Machine-learning estimates, not calculations

[ML-estimated r2SCAN+rVV10] MoO3(100)/Th2N2Te(102) interface: work of separation = 1.1 J/m^2
[ML-estimated r2SCAN+rVV10] NbGa3(101)/CuInTe2(110) interface (remark: this method failed a lab check: work of separation): work of separation = 1.4 J/m^2
[ML-estimated r2SCAN+rVV10] CdTe(111)B/SnS(100) interface: work of separation = 0.4 J/m^2
[ML-estimated r2SCAN+rVV10] Pd(111) on ZnTiO3(10−14) (remark: this method failed a lab check: a work of adhesion's change between two substrates): work of separation = 1.2 J/m^2
[ML-estimated r2SCAN+rVV10] In(110)/TmTl(100) interface: work of separation = 2.1 J/m^2
[ML-estimated r2SCAN+rVV10] B6P(0001)/SrCO3(001) interface: work of separation = 0.8 J/m^2
[ML-estimated r2SCAN+rVV10] Co2FeAl(110)/Sr3Ti2O7(001) interface (remark: this method failed a lab check: work of separation): work of separation = 0.8 J/m^2
[ML-estimated r2SCAN+rVV10] CaCN2(11-20)/CuAlS2(101) interface: work of separation = 1.7 J/m^2
[ML-estimated r2SCAN+rVV10] ZrNi3(0001)/Ac(111) interface: work of separation = 2.8 J/m^2
[ML-estimated r2SCAN+rVV10] Pnnm NiSb2(010) on I4/mcm AgAuF4(110) (remark: this method failed a lab check: work of separation): work of separation = 0.9 J/m^2
[ML-estimated r2SCAN+rVV10] FeAs2(010)/SrMnO3(110) interface: work of separation = 1.3 J/m^2
[ML-estimated r2SCAN+rVV10] Sr3P2O8(0001)/Ba2PCl(01-12) interface: work of separation = 0.7 J/m^2
[ML-estimated r2SCAN+rVV10] NbB(001)/AuSn(10-11) interface: work of separation = 2.6 J/m^2
[ML-estimated r2SCAN+rVV10] Pd2Si(10-10)/Nb3Si2(110) interface: work of separation = 4.1 J/m^2
[ML-estimated r2SCAN+rVV10] Sr(001) on NbSi2(0001) (remark: this method has passed no lab check, and failed one on pairs that react): work of separation = 1.8 J/m^2
[ML-estimated r2SCAN+rVV10] Ge(111)/SnSe2(0001) interface: work of separation = 0.9 J/m^2